Estimated by a model fitted to DFT

sapphire (Al2O3), Te on O's site next to interstitial Na | surrogate HSE06 | complex binding energy, Te_O(+1) + Na_i(+1) → Te_O–Na_i(+2): 0.01 eV
4H-SiC in P63mc, first-neighbour pair formed by B occupying one C site and the Fe_i defect | ML-predicted HSE06 | energy released by the reaction B_C(0) + Fe_i(+2) → B_C–Fe_i(+2): 1.75 eV
monoclinic HfO2 in P21/c, Al on Hf's site next to interstitial Fe | ML-predicted HSE06 (remark: shallow levels aren't counted) | thermodynamic +2/+1 level above the valence band: 2.2 eV
silicon, Pd_Si substitution beside a Ga_Si substitution | ML-predicted HSE06 | defect-pair binding energy for Ga_Si(-1) + Pd_Si(0) → Ga_Si–Pd_Si(-1): 0.38 eV